Neither calculated nor measured, every value below is a machine-learned model's estimate of what the named method would find. Some random noise has been added.

ML-estimated r2SCAN puts the segregation energy per atom (most stable interface position minus a position inside the semiconductor) for the Pt interstitial at an interface site in the Y3Au2 (relaxed from COD 2018283)/SiGe(001) stack (remark: an idealized interface) at about -2.1 eV.
Q: What is the ML-estimated HSE06 defect-pair binding energy for a defect pair in hexagonal La2O3 with Si at a site normally held by O next to a single Hf atom replacing La (remark: all defects neutral)? A: 2.6 eV.
For a defect pair in germanium with Ca on the Ge sublattice next to a single Al interstitial, we find the ML-estimated HSE06 binding energy (neutral pair relative to its separate neutral parts, positive if bound) to be about 2.45 eV.
The ML-estimated r2SCAN functional places the bulk-to-interface segregation energy for substitutional As on the Si site at the interface between Ir (fcc) and Si(001) (remark: an idealized interface) at -0.80 eV.
Method: ML-estimated HSE06; property: pair binding energy (neutral charge states, negative if unbound); structure: the vanadium interstitial directly beside the C_O substitutional defect in SnO2 (P42/mnm); value: about 4.6 eV.
At the ML-estimated r2SCAN+rVV10 level, the work of separation for the V(110)-on-Zr-ended 211 MAX-type Zr2SnC(0001) interface carrying O at 8.2 atoms per nm² (remark: this method has passed no lab check, and failed one on pairs that react) is about 3.01 J/m2.
The ML-estimated r2SCAN+rVV10 number for the relaxed film-substrate work of separation of the Cr(110)/Ta2O5(111) (B-type pentoxide structure) interface after the addition of an amount of H equivalent to 0.62 ML (remark: this method failed a lab check: a work of adhesion's change between two substrates) is about 0.8 J/m².
Estimated neutral-state binding energy for the 1NN complex of an adsorbed vanadium atom with a single Al adatom in monolayer MoTe2 (ML-estimated HSE06): 2.4 eV.
